Properties predicted by machine learning for materials that may not exist:

Calculations on Ga2Se2S (space group Imm2) with ML-r2SCAN+rVV10 yield a zero-point vibrational energy of 34.3 meV per atom.
With ML-r2SCAN+rVV10, we obtain for monoclinic Ba10Sr5Sb6O6 (space group P2_1/m) a zero-point vibrational energy of 24.5 meV per atom.
Calculations on cubic KBF4 (space group Ia-3d) with ML-r2SCAN+rVV10 yield a zero-point vibrational energy of 74.2 meV per atom.
With ML-r²SCAN, we obtain for hexagonal Dy6Hf3Cu2Ru2Se6S14 (space group P6_3) a zero-point vibrational energy of 34.4 meV per atom.
With ML-r²SCAN, we obtain for triclinic Sr3Ge2B6O16 (space group P-1) a zero-point vibrational energy of 102 meV per atom.
With ML-r²SCAN, we obtain for BaSi2B2O8 (space group Pnma) a zero-point vibrational energy of 105 meV per atom.
With ML-r2SCAN+rVV10, we obtain for orthorhombic TaO2Cl (space group Pnma) a zero-point vibrational energy of 60.9 meV per atom.
With ML-r²SCAN, we obtain for Hf12Mg2ZrGa32Ru16 (space group I4/mmm) a zero-point vibrational energy of 29.8 meV per atom.
With ML-r²SCAN, we obtain for Bi2Co2Al2O9 (space group Pbam) a zero-point vibrational energy of 74.7 meV per atom.
With ML-r²SCAN, we obtain for orthorhombic CaYCuTeSe2 (space group Cmcm) a zero-point vibrational energy of 24.2 meV per atom.
Calculations on cubic La2Hf2O7 (space group Fd-3m) with ML-r²SCAN yield a zero-point vibrational energy of 57.2 meV per atom.
With ML-r²SCAN, we obtain for monoclinic FrTh3ZrPO11 (space group P2/m) a zero-point vibrational energy of 65.5 meV per atom.
With ML-r2SCAN+rVV10, we obtain for orthorhombic ScNiZn (space group Cmcm) a zero-point vibrational energy of 31.9 meV per atom.
With ML-r2SCAN+rVV10, we obtain for monoclinic Tl2Au2P2Pd6 (space group C2/m) a zero-point vibrational energy of 25.0 meV per atom.
Calculations on Eu2ZnH3F5 (space group Fm-3m) with ML-r²SCAN yield a zero-point vibrational energy of 81 meV per atom.
Calculations on orthorhombic AgMnGeSb4 (space group Imma) with ML-r²SCAN yield a zero-point vibrational energy of 21.4 meV per atom.